A fitted model's guesses for known or invented materials.

Na3Sc(CoO3)2 in No. 14 / ML-GW (G0W0@r2SCAN) / estimated energy band gap 2.8 eV
Ta3ZnGe5Sb in No. 174 / ML-HSE06 / estimated energy band gap 0.0 eV
CuMgZrTe2Se2 in C2 / ML-DD-r2SCANH with spin-orbit coupling / estimated energy band gap 0.7 eV
Tl2Zr(BO3)2 in No. 81 / ML-DD-RSH-CAM with spin-orbit coupling / estimated energy band gap 4.5 eV
Bi21PbAu2I36Cl11 in No. 2 / ML-HSE06 / estimated energy band gap 1.9 eV
germanium diarsenide in No. 26 / ML-HSE06 / estimated energy band gap 1.4 eV
Cs2AgCuCl4 in Fddd / ML-HSE06 / estimated energy band gap 3.6 eV
Hf3Cu6PtO12 in I4/mmm / ML-HSE06 / estimated energy band gap 1.6 eV
Na3ScTlAg3F12 in No. 163 / ML-HSE06 / estimated energy band gap 2.8 eV
Ba6Sr2Tl3In9O26 in P3 / ML-HSE06 / estimated energy band gap 1.9 eV
C12H10AtNO2Ru in No. 2 / ML-HSE06 / estimated energy band gap 3.2 eV
Ge4H10N8NiSe2 in No. 15 / ML-HSE06 / estimated energy band gap 3.3 eV